Estimates, from a fitted model

Columns: ML-estimated thermal conductivity [W/(cm K)]; ML-estimated highest zone-centre phonon frequency [cm-1]; ML-estimated average volume per atom [Å³]
Ba2O, 0.054 230 41.3
AgI9Pb2Rb2Tl2, 0.0023 130 40.8
Na2ZrTeO6 (R3), 0.036 810 12.00
AgSbO2 (Fm-3m), 0.013 630 16.00
BaOs2P2, 0.16 440 19.92
NiO2, 0.61 650 9.76
Mg0.94Zn0.06O, 0.15 540 9.33
SiSnTe, 0.10 370 27.5
O4SrZnZr, 0.024 720 13.27
Ca1.004Mg0.982Fe0.011Mn0.003N0.15C1.85O6 (R-3, No. 148), 0.055 1500 10.72
AgAs0.9P1.1, 0.009 410 20.0
ordered Cs1.5Rb0.5CdBr0.5Cl3.5, 0.0060 260 33.4
Mg2P2Yb, 0.041 320 21.3
CaS2Ta, 0.057 360 18.50
Ca4.89Nd0.11P3O12F (P63/m, No. 176), 0.020 1100 12.51
TmP0.95As0.05, 0.055 280 22.0